Within ML-r2SCAN+rVV10 with HSE06 band edges, Bi2Se3 monolayer contacted by ZrSiS (remark: this method failed a lab check) is found to have a Schottky barrier to the conduction band of -0.51 eV.
Within an ML model of a learned potential, Si22.4Y5.6W3.3Ta1.6O67.1 glass is found to have a mass density of 3.27 g/cm3.
F25InSi3Sn6 [P6_3mc, no. 186] was studied in ML-r2SCAN+rVV10, where its hole effective mass m_p* equals 11.0 mₑ.
Rb2O(111) on BaAl2O4(0001) was studied in ML-r2SCAN+rVV10 (remark: this method failed a lab check), where its interface separation energy equals 1.59 J/m².
Within ML-HSE06, AlB2O9Sc3 [Pnnm, no. 58] is found to have an electronic contribution to the dielectric constant of 3.36.
Si(100) with a NbRh overlayer, with Ge segregation was studied in ML-r2SCAN, where its specific interfacial energy equals -0.08 J/m².
R3m InGaZnO4(11-20) on Pa-3 RuSe2(100) was studied in ML-r2SCAN+rVV10 with HSE06 band edges, where its valence band lineup (InGaZnO4 measured from RuSe2) equals -1.09 eV.
Cs5NdS4 [C2/m, no. 12] was studied in ML-HSEsol, where its electronic contribution to the dielectric constant equals 3.46.
A neutral S vacancy defect in Ag6O8SSi [I4_1/amd, no. 141] (S-rich) was studied in ML-r2SCAN, where its defect formation energy equals 9.24 eV.
Within ML-r2SCAN and r2SCAN+rVV10, Au2C2O7 [Pba2, no. 32] is found to have a low-frequency dielectric constant of 5.72.
Within ML-HSE06 + SOC, MgSSe (Se content 43.75%)/AlGaAs (Al content 50%) (substrate: InP(110)) (remark: this method failed a lab check) is found to have a conduction band lineup (Al0.5Ga0.5As measured from MgS0.5625Se0.4375) of -0.31 eV.
CNPTi3 [P-3m1, no. 164] was studied in ML-r2SCAN, where its compression modulus equals 224 GPa.
Within ML-r2SCAN+rVV10, amorphous Ge23Sb22As10S45 (remark: a learned potential made the glass) is found to have a mass density of 4.07 g/cm3.
Within ML-r2SCAN+rVV10 with HSE06 band edges, V3B2(100) on a Si2N2O(010) substrate (remark: this method failed a lab check) is found to have a Schottky barrier to the conduction band of 3.42 eV.
Within ML-r2SCAN+rVV10, LaOBr(001) on BeS(110) (remark: this method failed a lab check) is found to have an interface separation energy of 0.16 J/m².
Within an ML model of a dielectric-dependent hybrid + SOC, SrGeO3/BaSnO3 (substrate: YInO3(001)) (remark: this method failed a lab check) is found to have a conduction band lineup (BaSnO3 measured from SrGeO3) of 0.67 eV.
InGaP (In content 50%)/In0.5Al0.125Ga0.375As0.625P0.375 (substrate: InAs0.375P0.625(001)) was studied in ML-HSE06 + SOC (remark: this method failed a lab check), where its conduction band lineup (In0.5Al0.125Ga0.375As0.625P0.375 measured from In0.5Ga0.5P) equals -0.17 eV.
Fe3O7Ta [R3m, no. 160] was studied in ML-r2SCAN, where its shear elastic modulus equals 46.0 GPa.
Within ML-r2SCAN, Cu3Sn4 [R-3m, no. 166] is found to have a predicted bandgap energy of 0.00 eV.
Within ML-r2SCAN+rVV10 with HSE06 band edges, a film of WS2(0001) on V2O5(001) is found to have a valence band lineup (WS2 measured from V2O5) of 2.44 eV.
P63/mmc LiNbO2(0001) on P-3m1 SnS2(0001) was studied in ML-r2SCAN+rVV10 with HSE06 band edges, where its valence band lineup (LiNbO2 measured from SnS2) equals 1.90 eV.
Within ML-r2SCAN with HSE06 band edges, Ga2AsSb(110) with a Ta2Si overlayer (remark: this method failed a lab check) is found to have a Schottky barrier to the conduction band of 0.05 eV.
Zn0.25Cd0.5625Mg0.1875Se/In0.125Ga0.875Sb on InP(001) was studied in ML-HSE06 + SOC (remark: this method failed a lab check), where its conduction band lineup (In0.125Ga0.875Sb measured from Zn0.25Cd0.5625Mg0.1875Se) equals 0.49 eV.
Within ML-DD-RSH-CAM, O-site Cl in As2OSr4 [I4/mmm, no. 139] (remark: further charges may be stable) is found to have a (1+/0) defect level above the top of the valence band of 2.17 eV.
Within ML-r2SCAN, the (1-22) surface plane of Al3O7Sb [P-1, no. 2] (from the bulk band edges) is found to have an ionization potential of 8.04 eV.
Within ML-r2SCAN+rVV10, Im-3m Na(110) on Fm-3m MgO(100), fit 2 (remark: this method failed a lab check) is found to have an interface separation energy of 0.28 J/m².
Within ML-r2SCAN+rVV10 with HSE06 band edges, Pnma GeS(100) on P-3m1 La2O3(0001) is found to have a valence band lineup (GeS measured from La2O3) of 2.07 eV.
P-3m1 SnSe2(0001) on Pmn21 Cu2HgSiSe4(110) was studied in ML-r2SCAN+rVV10 with HSE06 band edges, where its valence band lineup (SnSe2 measured from Cu2HgSiSe4) equals -0.68 eV.
BiKO2 [R-3c, no. 167] (at 300 K) was studied in ML-r2SCAN, where its phonon thermal conductivity of the isotopically pure crystal equals 2.87 W/m·K.
The (11-20) surface of BiSn4AsTe4 [R3m] was studied in ML-r2SCAN, where its surface energy σ equals 0.31 J/m².
Within ML-r2SCAN+rVV10 with HSE06 band edges, C2/m Ta2Te3(20-1) on Pm-3m RbCaF3(110) (remark: this method failed a lab check) is found to have a Schottky barrier to the conduction band of 4.01 eV.
Sn on AlGaN2(0001) was studied in ML-r2SCAN, where its specific interfacial energy equals 1.18 J/m².